Values estimated by a neural network for materials that may not exist.

Formula & Space group & System & Functional & Result \\
\hline
orthorhombic OGa$_{2}$AlGe & Imm2, no. 44 & - & ML-DFT-r2SCAN & interband ε2 (5 eV) 5.74 \\
trigonal Ba$_{3}$CoRu$_{2}$O$_{9}$ & P$\bar{3}$m1, no. 164 & - & ML-DFT-r2SCAN & mean field temperature 421 K \\
monoclinic C$_{28}$S$_{5}$N$_{4}$O$_{35}$ & P2$_{1}$, no. 4 & - & ML-r²SCAN+U shifted to the HSE06 gap & birefringence at 589 nm 0.34 \\
tetragonal Ni$_{2}$Ga$_{8}$Al & P4/mmm, no. 123 & - & ML-DFT-r2SCAN & mean sound speed 2.22 km/s \\
trigonal CsGaThBr$_{6}$ & P$\bar{3}$1c, no. 163 & - & ML-r²SCAN with spin–orbit coupling & conduction spin splitting coefficient α 0.0000 eV Å \\
hexagonal titanium tin carbide & P$\bar{6}$m2, no. 187 & - & ML-DFT-r2SCAN & longitudinal sound speed 6.61 km/s \\
orthorhombic HfNb$_{2}$Mn$_{6}$Si$_{3}$ & Immm, no. 71 & - & ML-DFT-r2SCAN & density 7.86 g/cm³ \\
Y2SnI2 & R-3m & - & ML-DFT-HSE06 & predicted band gap with spin-orbit coupling 0.11 eV \\
trigonal AgHgPS$_{4}$ & P3m1, no. 156 & - & ML-r²SCAN+rVV10 and r²SCAN & total infrared intensity 2287 km/mol \\
monoclinic zirconyl fluoride & P2$_{1}$, no. 4 & - & ML-DFT-r2SCAN & elastic constant (C11) 225 GPa \\
orthorhombic ErGaO$_{3}$ & Pnma, no. 62 & - & ML-DFT-r2SCAN & formation energy with spin-orbit coupling -3.03 eV/atom \\
TiZnNi8Ge3 & Imm2 & - & ML-DFT-r2SCAN & lowest plasma frequency 1.93 eV \\
cubic La$_{2}$In$_{3}$Cu$_{7}$Ag$_{8}$Ge$_{28}$ & F$\bar{4}$3m, no. 216 & - & ML-DFT-r2SCAN & elastic constant (C66) 37.0 GPa \\
orthorhombic BaSrCu$_{2}$ & Pmmn, no. 59 & - & ML-DFT-r2SCAN & volume 33.2 Å³/atom \\
monoclinic Ca$_{4}$TlCu$_{3}$Bi$_{6}$Se$_{15}$ & P2$_{1}$, no. 4 & - & ML-DFT-r2SCAN & r2SCAN gap without the coupling 0.71 eV \\
orthorhombic Cd$_{2}$Al$_{6}$O$_{11}$ & Pnnm, no. 58 & - & ML-DFT-r2SCAN & highest phonon frequency 946 cm-1 \\
trigonal Hf$_{2}$Zr$_{4}$Zn$_{3}$Pd$_{3}$ & P$\bar{3}$m1, no. 164 & - & ML-DFT-r2SCAN & absorption of a small sphere in water (700 to 1350 nm) 4.68 μm²/μm³ \\
Al4Fe2Pd5Pt2 & Amm2 & - & ML-DFT-r2SCAN & resistivity times mean free path 19.1 ×10⁻¹⁶ Ω m² \\
Zn2ZrIn & Fm-3m & - & ML-DFT-r2SCAN & lowest plasmon 13.8 eV \\
Pb3CoIrO6 & C2/c & at 300 K & ML-r²SCAN+U & lattice thermal conductivity 1.73 W/(m K) \\
orthorhombic BaCeSe$_{4}$ & Amm2, no. 38 & - & ML-r²SCAN+rVV10 & spin polarisation at Fermi level 76 % \\
triclinic C$_{16}$H$_{15}$IN$_{2}$ & P$\bar{1}$, no. 2 & - & ML-r²SCAN with spin–orbit coupling & conduction spin splitting 0.0 meV \\
NbPt5Zn4 & P4/mmm & - & ML-DFT-r2SCAN & reflectance (550 nm) 58.9 % \\
monoclinic Sr$_{2}$H$_{3}$B$_{5}$O$_{11}$ & C2, no. 5 & - & ML-DFT-r2SCAN & hole density of states mass 9.5 m_e \\